Estimated by a model fitted to DFT

Within ML-HSE06, O in place of one Si atom next to a Na interstitial in diamond cubic Si (Fd-3m) (remark: shallow levels aren't counted) is found to have a transition level above valence band (0/-1) of 1.03 eV.
Mo_B + V_B complex, q = -1 in zinc-blende BAs was studied in ML-estimated r2SCAN, where its kinetic barrier to long-range diffusion equals 3.47 eV.
Within surrogate r2SCAN, vacancy-assisted Ba on Mg sites (with V_Mg) [-2] in MgO (Fm-3m) (rock-salt) is found to have a hopping barrier for long-range diffusion of 2.82 eV.
Within ML-estimated r2SCAN, migration of interstitial B in ZnTe (F-43m) (zinc-blende, charge +3) is found to have an activation energy for migration of 0.95 eV.